Machine-learning estimates, not calculations

NdZn(110) (Pm-3m)/SrMnO3(100) (Pm-3m) interface | surrogate r²SCAN+rVV10 (remark: this method failed a lab check: work of separation) | work of separation W_sep 3.33 J m-2
Ti5Si4(001) (P4_12_12)/Nb5Se4(100) (I4/m) interface | surrogate r²SCAN+rVV10 | work of separation W_sep 1.8 J m-2
I4/mmm ZrH2(101) on P6/mmm AlB2(10-11) | surrogate r²SCAN+rVV10 | work of separation W_sep 2.6 J m-2
LaRh2(110) (Fd-3m)/Hf5Ge3(10-10) (P6_3/mcm) interface | surrogate r²SCAN+rVV10 | work of separation W_sep 4.82 J m-2